# Machine-learning estimates for possibly hypothetical materials (not calculations)

amorphous HfO₂-La₂O₃-ZrO₂-TiO₂ (molar ratio 62.9:14.3:11.4:11.4); ML-r2SCAN+rVV10 (remark: a learned potential made the glass); energy of formation -3.72 eV atom⁻¹
ScPt/CdZnTe₂(110) stack; ML-r2SCAN meta-GGA; specific interfacial energy 0.29 J m⁻²
LuZr₂Pd₃Sn₂Sc(100) slab (No. 44); ML-r2SCAN meta-GGA; surface energy per unit area 1.61 J m⁻²
Sr2YAlAs2O7 (Cc); ML-r2SCAN+U; m_e* 1.19 m0
Zr3InH2 (P4/mmm), (111) surface; ML-r2SCAN meta-GGA; surface energy per unit area 1.49 J m⁻²
GaAl4Sb5 (I-4); ML-HSE06 hybrid DFT; predicted energy gap 1.63 eV
Zn₀.₇₅Cd₀.₂₅S₀.₅Te₀.₅/AlGaAs (Al content 56.25%) heterojunction grown on InP(110); ML-HSE06+SOC (remark: this method failed a lab check); valence band discontinuity ΔE_v (positive if higher in Zn₀.₇₅Cd₀.₂₅S₀.₅Te₀.₅) -0.40 eV
Ca₅O₄ (No. 65); ML-HSE06 hybrid DFT; predicted energy gap 0.00 eV
Ca₃Ta₄ZnO₁₄ (No. 8); ML-HSE06 hybrid DFT; high-frequency dielectric constant 4.16
amorphous HfO₂-P₂O₅-GeO₂ (molar ratio 73.5:20.5:6); ML-r2SCAN with HSE06's shift (remark: a learned potential made the glass; this method failed a lab check); predicted Tauc gap energy E_T 5.92 eV
amorphous B₅₁Al₄₉ (1.956 g/cm3); ML-r2SCAN+rVV10 (remark: a learned potential made the glass); energy of formation 0.19 eV atom⁻¹
Ba₃Cu₂O₅ (No. 71); ML-PBEsol+U; high-frequency dielectric constant 7.58